- 1L GeS/Pb (111): ML-r2SCAN+rVV10 unrelaxed work of separation W_sep 0.45 J/m2
- CaZrV₂O₈ (space group I-4m2), Na incorporated on the Ca sublattice (Na(Ca)), in the growth that favours it most: ML-r2SCAN with HSE06 band edges (remark: further charges may be stable) defect formation energy with E_F halfway between the VBM and CBM 0.97 eV
- Rb₂Co₃S₄ (space group Ibam): ML-r²SCAN (remark: without LO-TO splitting) highest phonon wavenumber at q = 0 (without LO–TO splitting) 336 1/cm
- Ba₅UO₉ (space group P2₁): ML-HSE estimated E_gap 2.94 eV
- cubic KMgF₃ (100)/cubic ZnGa₂O₄ (110) heterojunction, lattice match 2: ML-r2SCAN+rVV10 with HSE06 band edges valence-band edge of KMgF₃ above that of ZnGa₂O₄ -1.79 eV
- Au₃Sn (space group P6₃/mmc), (0001)-oriented surface: ML-r2SCAN+rVV10 γ_surf 0.88 J/m2
- tetragonal Ta₄N₅ (001)/X₁-La₂SiO₅ (10-1), lattice match 2: ML-r2SCAN+rVV10 (remark: this method failed a lab check) interface separation energy 1.28 J/m2
- Cd₃Ga₃Ge₂TaO₁₄ (space group P321): ML-r²SCAN high-frequency dielectric constant ε_∞ 3.80
- Gd₃AlP (space group P4/mbm), (001)-oriented surface: ML-RPBE E_ad of H using RPBE -0.62 eV
- amorphous SiO₂–HfO₂ dielectric stack whose phosphorus oxide interlayer contains 3.6×10¹⁴ cations per square centimetre: ML-r²SCAN (remark: a learned potential made the glass; this method failed a lab check; the HfO2 is largely crystalline) threshold-voltage change (ΔV_TH) -0.478 V
- Hf (space group P63/mmc), dilute S solute: ML-r²SCAN enthalpy of dissolution of the solute from its elemental form -0.46 eV
- orthorhombic FeB (001) on rhombohedral Bi₂Se₃ (0001): ML-r2SCAN+rVV10 with HSE06 band edges (remark: this method failed a lab check) Schottky barrier height for electrons -0.77 eV
- Si₀.₄₆H₀.₂₈N₀.₁₈C₀.₀₈ glass (2.229 g/cm3): ML-r2SCAN+rVV10 (remark: a learned potential made the glass) ΔE_form -0.22 eV/atom
- Ag₂CdSiSe₂S₂ (space group C2), F incorporated on the S sublattice (F(S)): ML-r2SCAN with HSE06 band edges (remark: further charges may be stable) charge-state transition level (0/1−) referenced to the VBM 1.55 eV
- La₆Tm₅Ir₈ (space group P-42m), (111)-oriented surface: ML-r²SCAN electron work function 2.82 eV
- AgAuBr₃ (space group C2/m): ML-r2SCAN+rVV10 hole effective mass 0.77 m0